Rough figures, taken from calculations and perturbed at random

| Compound | System | Functional | Migration barrier (within the (0 0 1) plane) [eV] |
|---|---|---|---|
| LaAlO3 | mobile interstitial B with charge +3, rhombohedral | approximate r2SCAN | 2.02 |